Machine-learning estimates for possibly hypothetical materials.

Fr2Pt3S4 (Fmmm) was studied in ML-r2SCAN+rVV10, where its hole mass equals 1.5 m_e. Within ML-r2SCAN+rVV10, orthorhombic Sr2InAlSe5 (No. 36) is found to have a hole mass of 1.4 m_e. trigonal Cs3KZn2H8 (No. 164) was studied in ML-DFT-r2SCAN, where its hole mass equals 1.6 m_e. Within ML-r2SCAN+rVV10, monoclinic P4H4Li2O6 (No. 9) is found to have a hole mass of 4 m_e. trigonal ZrSnTeO6 (No. 163) was studied in ML-DFT-r2SCAN, where its hole mass equals 1.0 m_e. orthorhombic LaMnSbO6 (No. 33) was studied in ML-DFT-r2SCAN, where its hole mass equals 6 m_e. Within ML-r2SCAN+U, monoclinic CuNiTe4Ru2O18 (No. 8) is found to have a hole mass of 5 m_e. monoclinic In2GaGeS6 (No. 4) was studied in ML-r2SCAN+rVV10, without spin-orbit coupling, averaged at 300 K, over all directions, where its average effective mass of holes equals 4 m_e.